Formula, Space group, Theory, Remark, Result
GaAs/In0.5Al0.0625Ga0.4375P heterostructure grown on GaP0.875Sb0.125(001), -, ML-HSE06 + spin-orbit coupling, this method failed a lab check, VBO (first layer − the second layer) 0.53 eV
trigonal Mg2FeTiO4, P-3m1, ML-r2SCAN+U, -, heat of formation -2.62 eV/atom